Learned estimates of DFT results for known or invented materials (not calculations).

Formula & Functional & Remark & Electron barrier [eV] \\
\hline
film of NdHg (110) (Pm-3m) on BaGeO3 (001) (P2_12_12_1) & ML-r²SCAN+rVV10 with HSE06 band edges & this method failed a lab check; 4f levels left out & 0.28 \\
film of Cu (110) (Fm-3m) on Ag3AsS3 (11-20) (R3c) & ML-r²SCAN+rVV10 with HSE06 band edges & this method failed a lab check & 1.09 \\
film of Ba3SnO (100) (Pm-3m) on RbLuSe2 (10-14) (R-3m) & ML-r²SCAN+rVV10 with HSE06 band edges & this method failed a lab check & 0.41 \\
film of Nb (100) (Im-3m) on Y3Al5O12 (110) (Ia-3d) & ML-r²SCAN+rVV10 with HSE06 band edges & this method failed a lab check & 1.49 \\
film of MoTe2 (001) (P2_1/m) on ZnS (10-10) (P6_3mc) [4H polytype] & ML-r²SCAN+rVV10 with HSE06 band edges & this method failed a lab check & 2.01 \\
film of RuB2 (100) (Pmmn) on CsPbBr3 (100) (Pm-3m) & ML-r²SCAN+rVV10 with HSE06 band edges & this method failed a lab check & 0.64 \\
film of Ta (110) (Im-3m) on CaO (100) (Fm-3m) & ML-r²SCAN+rVV10 with HSE06 band edges & this method failed a lab check & 0.99 \\
I4/mcm TiSb2(112) on Pnna GeAsSe(001) & ML-r²SCAN+rVV10 with HSE06 band edges & this method failed a lab check & 0.88 \\
Pm-3m VTc(110) on F-43m ZnSe(110) & ML-r²SCAN+rVV10 with HSE06 band edges & this method failed a lab check & 0.24 \\
Fm-3m Co2FeAl(100) on P63/mmc SrCuAs(0001) & ML-r²SCAN+rVV10 with HSE06 band edges & this method failed a lab check & 0.75 \\
film of Ta2GaC (0001) (P6_3/mmc) on InP (111)B (F-43m) & ML-r²SCAN+rVV10 with HSE06 band edges & this method failed a lab check & 0.43 \\
film of NbP (001) (I4_1md) on Cu2ZnSnS4 (100) (I-4) & ML-r²SCAN+rVV10 with HSE06 band edges & this method failed a lab check & 0.63 \\
film of Nb3Te4 (10-10) (P6_3/m) on Cu2ZnSnSe4 (100) (I-4) & ML-r²SCAN+rVV10 with HSE06 band edges & this method failed a lab check & 0.17 \\
film of Na (110) (Im-3m) on PrOBr (001) (P4/nmm) & ML-r²SCAN+rVV10 with HSE06 band edges & this method failed a lab check; 4f levels left out & 0.58 \\
film of In (110) (I4/mmm) on PrCuS2 (001) (P2_1/c) & ML-r²SCAN+rVV10 with HSE06 band edges & this method failed a lab check; 4f levels left out & 0.68 \\
film of Pt2Si (112) (I4/mmm) on CaGeN2 (110) (I-42d) & ML-r²SCAN+rVV10 with HSE06 band edges & this method failed a lab check & 2.44 \\
film of CrB (010) (Cmcm) on YCuO2 (10-10) (P6_3/mmc), lattice match 2 & ML-r²SCAN+rVV10 with HSE06 band edges & this method failed a lab check & 1.86 \\
film of LaRh (010) (Cmcm) on Sc2Te3 (001) (Fddd) & ML-r²SCAN+rVV10 with HSE06 band edges & this method failed a lab check & 0.10 \\
film of MgCu2 (100) (Fd-3m) on MoSe2 (0001) (P6_3/mmc) & ML-r²SCAN+rVV10 with HSE06 band edges & this method failed a lab check & 0.48 \\
film of LaCu2 (10-11) (P6/mmm) on Zr3GeO8 (101) (I-42m) & ML-r²SCAN+rVV10 with HSE06 band edges & this method failed a lab check & 1.21 \\
film of Ti2AlN (10-10) (P6_3/mmc) on GeO2 (110) (P4_2/mnm) & ML-r²SCAN+rVV10 with HSE06 band edges & this method failed a lab check & 0.04 \\
film of LaCd (110) (Pm-3m) on Ag2BaSnSe4 (010) (I222) & ML-r²SCAN+rVV10 with HSE06 band edges & this method failed a lab check & 0.41 \\
film of Hf2Te (001) (C2/m) on NdOCl (001) (P4/nmm) & ML-r²SCAN+rVV10 with HSE06 band edges & this method failed a lab check; 4f levels left out & 1.32 \\
film of YB4 (110) (P4/mbm) on CaS (100) (Fm-3m) & ML-r²SCAN+rVV10 with HSE06 band edges & this method failed a lab check & 0.88 \\
film of Ni3Sn4 (001) (C2/m) on AlN (10-10) (P6_3mc) & ML-r²SCAN+rVV10 with HSE06 band edges & this method failed a lab check & 2.95 \\
film of Ag (100) (Fm-3m) on Sm2O2S (01-11) (P-3m1) & ML-r²SCAN+rVV10 with HSE06 band edges & this method failed a lab check; 4f levels left out & 1.39 \\
P-3m1 TiTe2(0001) on Fd-3m La2Hf2O7(110) & ML-r²SCAN+rVV10 with HSE06 band edges & this method failed a lab check & 4.13 \\
film of Hf3Ge (110) (P4_2/n) on Ag2BaGeS4 (100) (I-42m) & ML-r²SCAN+rVV10 with HSE06 band edges & this method failed a lab check & 0.84 \\
film of Ti (0001) (P6_3/mmc) on Cu2CdSiS4 (010) (Pmn2_1) & ML-r²SCAN+rVV10 with HSE06 band edges & this method failed a lab check & 1.09 \\
film of Cu (100) (Fm-3m) on LaSF (001) (P4/nmm) & ML-r²SCAN+rVV10 with HSE06 band edges & this method failed a lab check & -0.19 \\
film of Mo2C (010) (Pbcn) on CaPtF6 (11-20) (R-3) & ML-r²SCAN+rVV10 with HSE06 band edges & this method failed a lab check & 1.23 \\
film of Hf3Ge2 (110) (P4/mbm) on AlGaN2 (110) (Pmc2_1) [wurtzite (10-10)], lattice match 2 & ML-r²SCAN+rVV10 with HSE06 band edges & this method failed a lab check & 1.64 \\